These calculated values have been blurred a little, so none is exact

According to approximate HSE06, the Ge_Ga-Li_Ga pair in wurtzite GaN has a Fermi-level-dependent binding energy at the conduction band's bottom of 0.93 eV.

At the approximate HSE06 level, titanium substituting for hafnium paired with a fluorine atom at an interstitial site in monoclinic HfO2 (remark: Ti_Hf–F_i can rearrange into a lower defect; F_i can rearrange into a lower defect) shows a pair binding energy (Ti_Hf(-1) + F_i(-1) → Ti_Hf–F_i(-2)) of -0.36 eV.

At the approximate HSE06 level, a carbon atom occupying an oxygen site paired with yttrium in place of one zirconium atom in monoclinic ZrO2 shows a binding energy for C_O(+1) + Y_Zr(-1) → C_O–Y_Zr(0) of 0.65 eV.

According to approximate HSE06, the 1NN complex of Ga occupying one Si site with the C interstitial in 4H-SiC (P63mc) (remark: at or just beyond a band edge in HSE06) has a transition level above valence band (+3/+1) of -0.1 eV.

According to approximate HSE06, substitutional Al on the Zr site adjacent to Sc at a site normally held by Hf in Hf0.5Zr0.5O2 in hafnia's polar orthorhombic form, with Hf and Zr in alternate (001) planes (remark: the host may rearrange around Al_Zr–Sc_Hf(0); Al_Zr–Sc_Hf can rearrange into a lower defect) has an association energy for Al_Zr(0) + Sc_Hf(0) → Al_Zr–Sc_Hf(0) of 1.31 eV.

According to approximate HSE06, one Ge atom in place of a host Al atom and the Ca_Al substitutional defect on neighbouring sites in wurtzite AlN (P63mc) has a transition level above valence band (0/-2) of 4.91 eV.